Estimated by a model fitted to DFT

[ML-predicted hybrid DFT (HSE06)] monoclinic HfO2 (P21/c), Br on O's site next to interstitial vanadium (V, which isn't a vacancy) (remark: shallow levels aren't counted): (2+/+) thermodynamic transition level above the valence band edge = 3.73 eV
[surrogate hybrid DFT (HSE06)] beta-Si3N4, complex of Ca substituting for Si and a vacancy on the Si sublattice: E_bind (Fermi level at the valence band maximum, positive if bound) = 3.4 eV
[ML-predicted hybrid DFT (HSE06)] HfZrO4 (Pc), complex of Ba substituting for Zr and K substituting for Zr, alloy with ordered site occupancy (remark: shallow levels aren't counted): (-/3-) thermodynamic transition level above the valence band edge = 1.86 eV
[ML-estimated hybrid DFT (HSE06)] wurtzite ZnO (P63mc), Cu on Zn's site next to I on O's site: E_bind (Fermi level at the valence band maximum, positive if bound) = 0.48 eV
[surrogate hybrid DFT (HSE06)] BN (F-43m), complex of interstitial C and interstitial K: E_bind (Fermi level at the conduction band minimum, positive if bound) = 2.98 eV
[ML-predicted hybrid DFT (HSE06)] Cu2O (Pn-3m), complex of P substituting for Cu and Sc substituting for Cu: E_bind (Fermi level at the valence band maximum, positive if bound) = -1.22 eV
[ML-hybrid DFT (HSE06)] monoclinic ZrO2, complex of C substituting for O and interstitial Mn (remark: shallow levels aren't counted): (8+/7+) thermodynamic transition level above the valence band edge = 1.49 eV
[ML-estimated hybrid DFT (HSE06)] C (Fd-3m), Ge on C's site next to interstitial Be (remark: shallow levels aren't counted): (+/0) thermodynamic transition level above the valence band edge = 3.26 eV
[ML-predicted hybrid DFT (HSE06)] rhombohedral LaAlO3 (R-3c), complex of Sc substituting for La and interstitial Ni (remark: shallow levels aren't counted): (+/0) thermodynamic transition level above the valence band edge = 3.55 eV
[ML-estimated hybrid DFT (HSE06)] Ge, complex of interstitial H and interstitial Li: E_bind (neutral pair from neutral constituents, positive if bound) = 1.44 eV
[ML-estimated hybrid DFT (HSE06)] sphalerite (ZnS), complex of Al substituting for Zn and Fe substituting for Zn (remark: shallow levels aren't counted): (+/0) thermodynamic transition level above the valence band edge = 2.91 eV
[ML-estimated DFT (r2SCAN)] TaC (Fm-3m), Al–vacancy pair moving on the C sublattice, rock-salt: migration barrier = 4.33 eV